{"formula": "Ag2BaSnSe4 (001) on top of RbTbSe2 (10-14), coincidence cell 2", "xc": "ML-r²SCAN+rVV10", "remark": "this method failed a lab check", "work of separation (WoS) [J/m2]": 0.46}
{"formula": "Sr2NBr (10-14) on top of Co2AlSi2 (0001)", "xc": "ML-r²SCAN+rVV10", "remark": "this method failed a lab check", "work of separation (WoS) [J/m2]": 1.25}
{"formula": "CoGa (110) on top of CuAl2 (101)", "xc": "ML-r²SCAN+rVV10", "remark": "this method failed a lab check", "work of separation (WoS) [J/m2]": 3.03}
{"formula": "CuAu (110) on top of SiC (111)B [F-43m], coincidence cell 2", "xc": "ML-r²SCAN+rVV10", "remark": "this method failed a lab check", "work of separation (WoS) [J/m2]": 2.89}
{"formula": "TaRu (110) on top of YGe3 (010)", "xc": "ML-r²SCAN+rVV10", "remark": "this method failed a lab check", "work of separation (WoS) [J/m2]": 4.22}
{"formula": "TiO2 (100) [P4_2/mnm] on top of Ba3Nb2O8 (0001)", "xc": "ML-r²SCAN+rVV10", "remark": "this method failed a lab check", "work of separation (WoS) [J/m2]": 0.31}
{"formula": "Pm-3m LaPd3(111) on P213 RuSi(110)", "xc": "ML-r²SCAN+rVV10", "remark": "this method failed a lab check", "work of separation (WoS) [J/m2]": 3.17}
{"formula": "MgTe2O5 (110) on top of hexagonal ZnS (0001)A, coincidence cell 2", "xc": "ML-r²SCAN+rVV10", "remark": "this method failed a lab check", "work of separation (WoS) [J/m2]": 0.96}
{"formula": "CaSe (100) on top of tetragonal MoO2 (001), coincidence cell 4", "xc": "ML-r²SCAN+rVV10", "remark": "this method failed a lab check", "work of separation (WoS) [J/m2]": 1.02}
{"formula": "Lu2SiO5 (10-1) on top of AlSb (100)", "xc": "ML-r²SCAN+rVV10", "remark": "this method failed a lab check", "work of separation (WoS) [J/m2]": 1.09}
{"formula": "Ag2BaGeS4 (100) on top of Te (10-10)", "xc": "ML-r²SCAN+rVV10", "remark": "this method failed a lab check", "work of separation (WoS) [J/m2]": 0.31}
{"formula": "SiO2 (110) [I-42d] on top of Nb2O5 (100)", "xc": "ML-r²SCAN+rVV10", "remark": "this method failed a lab check", "work of separation (WoS) [J/m2]": 2.30}
{"formula": "AgScSe2 (10-10) on top of ScPtSb (100)", "xc": "ML-r²SCAN+rVV10", "remark": "this method failed a lab check", "work of separation (WoS) [J/m2]": 1.27}
{"formula": "Sr2Si (100) on top of GaAs (100)", "xc": "ML-r²SCAN+rVV10", "remark": "this method failed a lab check", "work of separation (WoS) [J/m2]": 1.56}
{"formula": "P21/c Bi2O3(010) on Pna21 CdP2(100)", "xc": "ML-r²SCAN+rVV10", "remark": "this method failed a lab check", "work of separation (WoS) [J/m2]": 0.61}
{"formula": "YZn (111) on top of rhombohedral Al2O3 (01-12)", "xc": "ML-r²SCAN+rVV10", "remark": "this method failed a lab check", "work of separation (WoS) [J/m2]": 1.65}